Estimated by a model fitted to DFT

| Formula | Method | Remark | Result |
|---|---|---|---|
| Pt(001)/TaSi2(10−11) | surrogate r2SCAN+rVV10 | this method has passed no lab check, and failed one on pairs that react | ideal work of separation (W_sep) 4.93 J/m2 |
| Hf(0001)/VN(001) | surrogate r2SCAN+rVV10 | this method has passed no lab check, and failed one on pairs that react | ideal work of separation (W_sep) 3.77 J/m2 |
| NbB2(11-20)/PtCoO2(0001) | surrogate r2SCAN+rVV10 | - | separation work 6.2 J/m2 |
| I4/mmm XeF2(101) on Pcca BiGaO3(001) | surrogate r2SCAN+rVV10 | - | separation work 0.49 J/m2 |
| W2B(211)/Li(100) | surrogate r2SCAN+rVV10 | - | separation work 2.46 J/m2 |
| LaOBr(001)/Ba2BiSbO6(11-20) | surrogate r2SCAN+rVV10 | - | separation work 0.29 J/m2 |
| Mo3Si(100)/RbAlF4(001) | surrogate r2SCAN+rVV10 | this method failed a lab check: work of separation | separation work 0.37 J/m2 |
| Pb(111)/ReO3(110) | surrogate r2SCAN+rVV10 | this method has passed no lab check, and failed one on pairs that react | ideal work of separation (W_sep) 0.52 J/m2 |
| ScAl3(110)/Li2S(110) | surrogate r2SCAN+rVV10 | this method failed a lab check: work of separation | separation work 1.3 J/m2 |
| Pm-3m ErMg(110) on Fd-3m YPt2(110) | surrogate r2SCAN+rVV10 | - | separation work 3.42 J/m2 |
| LaRu2(100)/SrTiO3(110) | surrogate r2SCAN+rVV10 | this method failed a lab check: work of separation | separation work 1.59 J/m2 |
| LaH2(111)/SrZn2P2(0001) | surrogate r2SCAN+rVV10 | this method failed a lab check: work of separation | separation work 1.8 J/m2 |
| V5Si3(100)/Na2HgO2(001) | surrogate r2SCAN+rVV10 | this method failed a lab check: work of separation | separation work 3.73 J/m2 |
| HfSiS(001)/ferroelectric orthorhombic HfO2(110) | surrogate r2SCAN+rVV10 | this method failed a lab check: work of separation | separation work 0.54 J/m2 |
| AgYTe2(001)/CdO(100) | surrogate r2SCAN+rVV10 | - | separation work 0.91 J/m2 |
| CaAgAs(10-10)/MgO(100) | surrogate r2SCAN+rVV10 | - | separation work 0.64 J/m2 |
| R-3m AgScO2(01-12) on Pnma Ca3AsN(100) | surrogate r2SCAN+rVV10 | - | separation work 1.18 J/m2 |
| Ta(100)/CaZn2As2(10-11) | surrogate r2SCAN+rVV10 | this method failed a lab check: work of separation | separation work 2.1 J/m2 |
| PdHg(110)/ZnTe(111)B | surrogate r2SCAN+rVV10 | this method failed a lab check: work of separation | separation work 0.92 J/m2 |
| P63/mmc Ti3SiC2(10-12) on Pm-3m Na3OCl(110) | surrogate r2SCAN+rVV10 | this method failed a lab check: work of separation | separation work 1.1 J/m2 |
| TiTc(100)/Cu(100) | surrogate r2SCAN+rVV10 | - | separation work 3.49 J/m2 |
| Fm-3m AcH2(111) on P6/mmm SrPd5(0001) | surrogate r2SCAN+rVV10 | - | separation work 3.24 J/m2 |
| Cr2O3(0001)/PbS(111) | surrogate r2SCAN+rVV10 | - | separation work 1.05 J/m2 |
| F-43m AlP(110) on Pm-3m K3OI(100) | surrogate r2SCAN+rVV10 | - | separation work 1.16 J/m2 |